Values estimated by a neural network for possibly hypothetical materials.

## amorphous Al0.7Be0.3S1.5 on InAlAs2
ML-r2SCAN with hybrid band edges results
remark: a learned potential made the glass; this method failed a lab check
CBO (Al$_{0.7}$Be$_{0.3}$S$_{1.5}$ minus InAlAs$_{2}$): 1.53 eV

## amorphous Nb0.8Hf0.2O2.4 on GaSb
ML-r2SCAN with hybrid band edges results
remark: a learned potential made the glass; this method failed a lab check
CBO (Nb$_{0.8}$Hf$_{0.2}$O$_{2.4}$ minus GaSb): 0.86 eV

## amorphous Nb0.7Ge0.3O2.35 on InAs
ML-r2SCAN with hybrid band edges results
remark: a learned potential made the glass; this method failed a lab check
CBO (Nb$_{0.7}$Ge$_{0.3}$O$_{2.35}$ minus InAs): 2.26 eV

## amorphous Al$_{2}$Hf$_{2}$O$_{7}$/SiGe$_{3}$
ML-r2SCAN with hybrid band edges results
remark: a learned potential made the glass; this method failed a lab check
CBO (Al$_{2}$Hf$_{2}$O$_{7}$ minus SiGe$_{3}$): 2.52 eV

## amorphous Si$_{0.7}$Nb$_{0.3}$O$_{2.15}$/GaN
ML-r2SCAN with hybrid band edges results
remark: a learned potential made the glass; this method failed a lab check
CBO (Si$_{0.7}$Nb$_{0.3}$O$_{2.15}$ minus GaN): 1.89 eV

## amorphous Ca2Dy2O5 on GaN
ML-r2SCAN with hybrid band edges results
remark: a learned potential made the glass; this method failed a lab check; 4f levels left out
CBO (Ca$_{2}$Dy$_{2}$O$_{5}$ minus GaN): 1.21 eV

## amorphous Ge$_{0.8}$Al$_{0.2}$O$_{1.9}$/GaN
ML-r2SCAN with hybrid band edges results
remark: a learned potential made the glass; this method failed a lab check
CBO (Ge$_{0.8}$Al$_{0.2}$O$_{1.9}$ minus GaN): 1.29 eV

## amorphous Ta0.9Ge0.1O2.45 on monolayer WSe2
ML-r2SCAN with hybrid band edges results
remark: a learned potential made the glass; this method failed a lab check
CBO (Ta$_{0.9}$Ge$_{0.1}$O$_{2.45}$ minus WSe$_{2}$): 0.27 eV

## amorphous Hf$_{0.6}$Y$_{0.4}$O$_{1.8}$/SiGe
ML-r2SCAN with hybrid band edges results
remark: a learned potential made the glass; this method failed a lab check
CBO (Hf$_{0.6}$Y$_{0.4}$O$_{1.8}$ minus SiGe): 2.11 eV

## amorphous Lu$_{0.8}$Hf$_{0.2}$O$_{1.6}$/4H-SiC
ML-r2SCAN with hybrid band edges results
remark: a learned potential made the glass; this method failed a lab check
CBO (Lu$_{0.8}$Hf$_{0.2}$O$_{1.6}$ minus 4H-SiC): 0.19 eV

## amorphous Hf$_{0.9}$Dy$_{0.1}$O$_{1.95}$/1L WS$_{2}$
ML-r2SCAN with hybrid band edges results
remark: a learned potential made the glass; this method failed a lab check; 4f levels left out
CBO (Hf$_{0.9}$Dy$_{0.1}$O$_{1.95}$ minus WS$_{2}$): 2.06 eV

## amorphous Zr$_{0.8}$Tb$_{0.2}$O$_{1.9}$/GaN
ML-r2SCAN with hybrid band edges results
remark: a learned potential made the glass; this method failed a lab check; 4f levels left out
CBO (Zr$_{0.8}$Tb$_{0.2}$O$_{1.9}$ minus GaN): 1.37 eV